Surrogate-model predictions

Cmcm Y$_{3}$Ge$_{4}$ (001) on top of Pm$\bar{3}$m Sc$_{3}$InN (111) was studied in estimated r2SCAN+rVV10, where its work of separation equals 2.31 J/m². Fm$\bar{3}$m YB$_{12}$ (110) on top of P6$_{3}$mc MgTe (11$\bar{2}$0) was studied in estimated r2SCAN+rVV10 (remark: this method failed a lab check: work of separation), where its work of separation equals 1.25 J/m². Within estimated r2SCAN+rVV10, P-3m1 CaMg2N2(0001) on R-3m KLuS2(10-11) is found to have a work of separation of 0.37 J/m². Pm-3m Cu3Au(111) on Fm-3m Rh(100) was studied in estimated r2SCAN+rVV10, where its work of separation equals 3.84 J/m².